ML-DFT-r2SCAN predicts that amorphous silicon indium gallium zinc oxide (In/(Si+In+Ga+Zn) = 0.12, Ga/(Si+In+Ga+Zn) = 0.09, Zn/(Si+In+Ga+Zn) = 0.07) (remark: a learned potential made the glass) has an ε_s of 5.7.
ML-DFT-r2SCAN predicts that amorphous Si33Ga13Sb5Se49 (remark: a learned potential made the glass) has an ε_s of 11.
ML-DFT-r2SCAN gives amorphous Te-Se-Ge (34 at.% Se and 29 at.% Ge, balance Te) (remark: a learned potential made the glass) an ε_s of 15.
ML-DFT-r2SCAN gives amorphous S-Sb-Ga (33 at.% Sb and 16 at.% Ga, balance S) (remark: a learned potential made the glass) an ε_s of 21.
ML-DFT-r2SCAN predicts that amorphous Zr-Si-O (cation ratio Zr:Si = 76:24) (remark: a learned potential made the glass) has an ε_s of 18.
ML-DFT-r2SCAN predicts that amorphous silicon boron indium oxide (B/(Si+B+In) = 0.2, In/(Si+B+In) = 0.08) (remark: a learned potential made the glass) has an ε_s of 4.3.
ML-DFT-r2SCAN predicts that amorphous hafnium silicon titanium oxide (Hf0.57Si0.24Ti0.19O2) (remark: a learned potential made the glass) has an ε_s of 15.
ML-DFT-r2SCAN predicts that amorphous indium silicon tin tungsten oxide (Si/(In+Si+Sn+W) = 0.23, Sn/(In+Si+Sn+W) = 0.12, W/(In+Si+Sn+W) = 0.12) (remark: a learned potential made the glass) has an ε_s of 12.